Estimated by a model fitted to DFT

ML-r²SCAN+rVV10 gives Fm-3m Ir(100) on I4/mcm Ta2B(001) a W$_{sep}$ of 6.57 J m-2.
ML-r²SCAN+rVV10 predicts that a CrB-type NiB(010)/rhombohedral Ba$_2$BiSbO$_6$(11-20) stack (remark: this method failed a lab check: work of separation) has a W$_{sep}$ of 1.16 J m-2.
ML-r²SCAN+rVV10 predicts that a cubic ZrRu(100)/matlockite-type PbBrF(001) stack (remark: this method failed a lab check: work of separation) has a W$_{sep}$ of 1.57 J m-2.
ML-r²SCAN+rVV10 gives a trirutile Bi$_2$MgO$_6$(100)/rhombohedral Sb$_2$TeSe$_2$(0001) stack a W$_{sep}$ of 0.83 J m-2.
ML-r²SCAN+rVV10 predicts that an orthorhombic BaAu$_2$P$_4$(001)/rhombohedral YOF(0001) stack has a W$_{sep}$ of 0.29 J m-2.
ML-r²SCAN+rVV10 predicts that a hexagonal Hf$_2$S(10-10)/fcc Cu(111) stack has a W$_{sep}$ of 2.48 J m-2.
ML-r²SCAN+rVV10 predicts that a cubic Ge(100)/orthorhombic LiC(101) stack has a W$_{sep}$ of 0.45 J m-2.
ML-r²SCAN+rVV10 predicts that a cubic MgAg(100)/cubic FeRh(100) stack has a W$_{sep}$ of 2.9 J m-2.
ML-r²SCAN+rVV10 predicts that P6222 NbGe2(0001) on Fm-3m Ag(100) has a W$_{sep}$ of 2.14 J m-2.
ML-r²SCAN+rVV10 gives a hexagonal Tm(0001)/tetragonal HgCdTe$_2$(112) [zincblende (110)] stack (remark: this method failed a lab check: work of separation) a W$_{sep}$ of 2.17 J m-2.
ML-r²SCAN+rVV10 predicts that Pm-3m Ti3AlN(110) on P3221 SiO2(01-11) (remark: this method failed a lab check: work of separation) has a W$_{sep}$ of 2.78 J m-2.
ML-r²SCAN+rVV10 gives Pd(111) on LiF(110) (rock salt structure) (remark: this method failed a lab check: a work of adhesion's change between two substrates) a W$_{sep}$ of 0.66 J m-2.